* MnMoO4 (manganese(II) molybdate) in C2/m, No. 12: ML-hybrid DFT (HSE06) ε_∞ 3.58
* FrYC2O6 in C2/c, No. 15: ML-hybrid DFT (HSE06) ε_∞ 2.69
* ScLiSe2 in P-3m1, No. 164: ML-r2SCANh ε_∞ 6.64
* H29C31S2N3O5 in P-1, No. 2: ML-hybrid DFT (HSE06) ε_∞ 2.96
* Mg8Si7GeAs8P8 in C2/m, No. 12: ML-HSEsol ε_∞ 8.4
* SnRbF3 in Pm-3m, No. 221: ML-hybrid DFT (HSE06) ε_∞ 2.87
* Sr2SbIrO6 in P21/c: ML-hybrid DFT (HSE06) ε_∞ 4.88
* Li3SbO4 in I-43m: ML-DFT (r2SCAN) ε_∞ 3.31
* CuSb2GaS4 in I-42m, No. 121: ML-DFT (r2SCAN) electronic contribution to the dielectric constant from r2SCAN 10.7
* GaAlRb2As2O9 in P-1, No. 2: ML-hybrid DFT (HSE06) ε_∞ 2.56
* NbTaMgO6 in Cm, No. 8: ML-hybrid DFT (HSE06) ε_∞ 4.24
* Ag2Ga2Na6Ge2S11 in C2/c, No. 15: ML-DFT (r2SCAN) electronic contribution to the dielectric constant from r2SCAN 4.59